Estimates, from a fitted model

Columns: ML-estimated dielectric constant; ML-estimated Debye temperature [kelvin]; ML-estimated bulk modulus [GPa]
Ti2N2O: 43.3 630 197
ZnCl: 7.5 180 18.0
Ba2YNbCe0.0136Nd0.0024O6.032: 42.9 460 145
Sr0.96Ba0.04MnO3: 53 490 130
BeAlTiO4(OH): 10.9 770 133
Zn2Si: 20.3 410 77
HMoO5Pr: 12.6 340 69
Sr2CrSbS6: 17.6 270 41.8